Approximate values: calculated results with some random noise added.

In the approximate HSE06 (Ansatz, on a learned potential's structure, mesh ang: 24) description of the P-doped W Σ3(112) GB (substitution at the open site), the per-defect segregation energy is -1.1 eV.
What does approximate DFT-r2SCAN give for the per-defect segregation energy of a Σ11(113) grain boundary in Rh with P in hole 1 and H in hole 2? about -0.5 eV.
Density functional theory with approximate r2SCAN (VASP, on a learned potential's structure, coarse mesh) puts the per-defect segregation energy for a Σ5(210) grain boundary in Ir with P at interstitial site 1 and B at interstitial site 2 (2-fold supercell) at about -2.0 eV.
For a Σ3 (110) twist grain boundary in Mo with B atoms at interstitial sites 1 and 2, we find the approximate DFT-r2SCAN per-defect segregation energy to be about -0.85 eV.
Checked the approximate DFT-r2SCAN per-defect segregation energy for a Σ3 (110) twist grain boundary in Mo with C at interstitial site 1 and got -0.29 eV.
What does approximate r2SCAN (VASP, on a learned potential's structure, cutoff ev: 450, mesh ang: 32) give for the per-defect segregation energy of a Σ5(210) Ir GB with P_i at site 1? about -2.62 eV.
If you need the per-defect segregation energy for a Σ27(115) CSL boundary in rhodium with an interstitial B atom in void 1, approximate r2SCAN (Ansatz, on a learned potential's structure, grain ang: 15, mesh ang: 36, relaxed ang: 10) gives -1.16 eV.
With the approximate r2SCAN (VASP, on a learned potential's structure, cutoff ev: 450, grain ang: 14, mesh ang: 32, relaxed ang: 9, semicore: True) functional, the per-defect segregation energy for Rh Σ11(113) with O_i at GB site 1 works out to about -1.4 eV.
For the per-defect segregation energy for the O-doped Cu Σ3(111) grain boundary (tight substitutional site, 7-fold cell), the approximate r2SCAN (Ansatz, on a learned potential's structure, mesh ang: 32) value is 0.46 eV.
The approximate r2SCAN (Ansatz, on a learned potential's structure, mesh ang: 32) functional places the per-defect segregation energy for a (10-12) grain boundary in ruthenium modeled in a 2-fold cell with C occupying void 3 and B replacing the host atom at the spacious site at -0.35 eV.
The short answer is that the approximate DFT-r2SCAN per-defect segregation energy for the Rh Σ11(113) grain boundary with C substituted at the tight site is about 0.6 eV.
Checked the approximate r2SCAN (Ansatz, on a learned potential's structure, mesh ang: 32) per-defect segregation energy for the O-doped Cu Σ3(111) grain boundary (tight substitutional site, 7-fold cell) and got about 0.6 eV.
Approximate DFT-r2SCAN | a Σ17(530) grain boundary in Mo with vacancies at both the loose site and the tight site | per-defect segregation energy | -2.2 eV
Approximate DFT-r2SCAN per-defect segregation energy for a Σ17(530) grain boundary in W with S in hole 1 and Cl for its tight atom: about -3.45 eV.
